Surrogate-model predictions

According to surrogate HSE06, the Ta_La-Li_i complex in hexagonal La2O3 has an energy gain upon Ta_La(-2) + Li_i(-1) → Ta_La–Li_i(-3) of 0.52 eV.
According to estimated HSE06, Hf replacing a Zr atom beside Be in place of one Zr atom in monoclinic ZrO2 in P21/c has a E_B (neutral) of 0.09 eV.
According to surrogate HSE06, a Cd_Hf substitution next to a Zr atom occupying a Hf site in monoclinic HfO2 in P21/c has a binding energy with pair and constituents neutral of 0.07 eV.
According to ML-estimated HSE06, C at an interstitial site paired with the Fe_i defect at nearest-neighbour distance in HfZrO4 in Pc (an ordered alloy) has an energy released by the reaction C_i(0) + Fe_i(+1) → C_i–Fe_i(+1) of 0.73 eV.
At the ML-HSE06 level, Be substituting for Ga with one Zn atom in place of a host Ga atom as its nearest neighbour in InGaZnO4 in P2/m (an ordered alloy) shows a binding energy (positive if they attract) (Be_Ga(0) + Zn_Ga(-1) → Be_Ga–Zn_Ga(-1)) of 0.21 eV.
At the ML-predicted HSE06 level, iron on the molybdenum site next to a hydrogen interstitial in 2H-MoS2 shows an association energy for Fe_Mo(0) + H_i(-1) → Fe_Mo–H_i(-1) of 0.02 eV.
According to estimated HSE06, an interstitial Al atom in the first coordination shell of the Al interstitial in w-AlN has a binding energy (positive if they attract) (between neutral defects) of 3.05 eV.
At the ML-HSE06 level, the Ga_Si-Zr_C complex in 4H-SiC in P63mc shows a neutral binding energy of 2.02 eV.
According to ML-HSE06, one Na atom in place of a host Ti atom next to the Na_i defect in rutile TiO2 has a neutral binding energy of 3.47 eV.
At the estimated HSE06 level, a nearest-neighbor pair of a N_i interstitial and Ge replacing a Ga atom in zinc-blende GaAs shows a complex binding energy, Ge_Ga(+1) + N_i(-1) → Ge_Ga–N_i(0) of 0.65 eV.
According to surrogate HSE06, a nearest-neighbor pair of Zn on the Si site and I replacing a N atom in β-Si3N4 has an energy gain upon I_N(+2) + Zn_Si(-1) → I_N–Zn_Si(+1) of 2.46 eV.
At the estimated HSE06 level, the first-neighbour pair formed by the Si_N substitutional defect and an extra Be atom between lattice sites in wurtzite GaN in P63mc shows a stabilization energy of the pair in Si_N(0) + Be_i(+2) → Si_N–Be_i(+2) of 0.51 eV.
At the estimated HSE06 level, Mg on Ge's site next to interstitial Be in argutite (GeO2) shows a stabilization energy of the pair in Mg_Ge(-2) + Be_i(+2) → Mg_Ge–Be_i(0) of 2.34 eV.
According to ML-HSE06, the nearest-neighbour pair of a single Y atom replacing Ga and the V_O defect in β-Ga2O3 has a binding energy (positive if they attract) (Y_Ga(0) + v_O(0) → Y_Ga–v_O(0)) of -0.02 eV.
At the estimated HSE06 level, the nearest-neighbour configuration of Zn at a site normally held by Hf and the N_O substitutional defect in hafnon, HfSiO4 shows a binding energy, neutral complex from neutral partners of 2.93 eV.
According to estimated HSE06, the nearest-neighbour pair of the Zn-on-In substitution and P on the In sublattice in bixbyite In2O3 in Ia-3 has a binding energy (positive if they attract) (Fermi level at the conduction band's bottom) of 1 eV.
At the estimated HSE06 level, the Y_In substitutional defect and an interstitial H atom on neighbouring sites in In0.5Ga0.5As, with In and Ga in alternate (001) planes (the real alloy is mostly random) shows an energy gain upon Y_In(0) + H_i(+1) → Y_In–H_i(+1) of 0.17 eV.
At the estimated HSE06 level, a nearest-neighbor pair of interstitial C and F at a N site in BN in F-43m shows a fixed-charge binding energy (q = -2) of 3.81 eV.
At the ML-HSE06 level, a complex of an oxygen atom occupying a silicon site and an oxygen interstitial in SiGe, ordered as zinc blende (the real alloy is random) shows a neutral binding energy of 1.08 eV.
At the ML-estimated HSE06 level, a nearest-neighbor pair of a lithium interstitial and aluminum replacing a silicon atom in α-quartz SiO2 shows a binding energy (Fermi level at the conduction band's bottom) of -0.27 eV.
According to ML-HSE06, Te on O's site next to interstitial Ni in θ-Al2O3 has a binding energy for all-neutral constituents of 0.6 eV.
According to estimated HSE06, Fe on the Y sublattice paired with the Ag_Y substitutional defect at nearest-neighbour distance in bixbyite Y2O3 has a reaction energy gain for Ag_Y(0) + Fe_Y(+2) → Ag_Y–Fe_Y(+2) of 0.54 eV.
According to ML-HSE06, indium replacing a zinc atom paired with a Cu_i interstitial in zinc-blende ZnSe in F-43m has a binding energy (attraction positive) for In_Zn(+1) + Cu_i(+1) → In_Zn–Cu_i(+2) of -0.31 eV.
According to ML-predicted HSE06, a nearest-neighbor pair of N in place of one S atom and a K atom occupying a Zn site in cubic ZnS has a fixed-charge binding energy (q = +1) of 1.35 eV.
According to ML-estimated HSE06, the Sr_Sc-Te_O pair in cubic Sc2O3 in Ia-3 has a binding energy of the +3 complex of 1.74 eV.
According to ML-predicted HSE06, N on Si's site next to interstitial Cu in silicon has a binding energy (positive if they attract) (between neutral defects) of 1.62 eV.
At the ML-estimated HSE06 level, the nearest-neighbour pair of a vacant As site and the La_B substitutional defect in zinc-blende BAs shows a binding energy with the Fermi level at the valence band's top of 2.3 eV.
At the ML-predicted HSE06 level, substitutional Sr on the Sn site with B substituting for Sn as its nearest neighbour in litharge-type SnO shows a binding energy (positive if they attract) (Fermi level at the valence band's top) of 0.48 eV.
According to estimated HSE06, the nearest-neighbour configuration of the Na_Zn substitutional defect and substitutional Y on the Zn site in wurtzite ZnO has a binding energy of the 0 complex of 0.5 eV.
At the ML-predicted HSE06 level, the N_i-Ni_i pair in Si2N2O in Cmc21 shows a binding energy (positive if they attract) (N_i(-3) + Ni_i(0) → N_i–Ni_i(-3)) of 1.17 eV.